Machine-learning estimates, not calculations

When a TiGe2(010)/SnSe2(0001) junction is calculated with surrogate r2SCAN+rVV10 (remark: this method failed a lab check: work of separation), the work of separation (WoS) is 1.2 J/m^2.
We ran surrogate r2SCAN+rVV10 on RuAl(110) in contact with LiF(110) (rock salt type) (remark: this method failed a lab check: a work of adhesion's change between two substrates) and found that its interfacial cleavage energy is 0.7 J/m^2.
When a Mo3Al2C(100)/SrWO4(101) junction is calculated with surrogate r2SCAN+rVV10 (remark: this method failed a lab check: work of separation), the work of separation (WoS) is 0.9 J/m^2.
When Cu(001) in contact with Ti-terminated Ti3AlC2(0001) (312 MAX type) is calculated with surrogate r2SCAN+rVV10 (remark: this method has passed no lab check, and failed one on pairs that react), the interfacial cleavage energy is 4.3 J/m^2.
We ran surrogate r2SCAN+rVV10 on a SiC2N4(110)/CuAlSe2(110) junction and found that its work of separation (WoS) is 0.5 J/m^2.
When a TiN(100)/Ta4N5(001) junction is calculated with surrogate r2SCAN+rVV10, the work of separation (WoS) is 4 J/m^2.
We ran surrogate r2SCAN+rVV10 on Ni(001) on LaGaO3(120) (orthorhombic perovskite structure) (remark: this method failed a lab check: a work of adhesion's change between two substrates) and found that its interfacial cleavage energy is 1.8 J/m^2.
We ran surrogate r2SCAN+rVV10 on a ZrRu(110)/CaZrO3(100) junction (remark: this method failed a lab check: work of separation) and found that its work of separation (WoS) is 2.2 J/m^2.
When an Al(111)/ScNi2(100) junction is calculated with surrogate r2SCAN+rVV10, the work of separation (WoS) is 3.7 J/m^2.
We ran surrogate r2SCAN+rVV10 on a Te(10-10)/MgCl2(0001) junction and found that its work of separation (WoS) is 0.2 J/m^2.
When P213 PtAl(100) on I-42d SiO2(001) is calculated with surrogate r2SCAN+rVV10 (remark: this method failed a lab check: work of separation), the work of separation (WoS) is 2.4 J/m^2.
When a Ca2Ta2O7(100)/Sr3SiO(010) junction is calculated with surrogate r2SCAN+rVV10, the work of separation (WoS) is 2.7 J/m^2.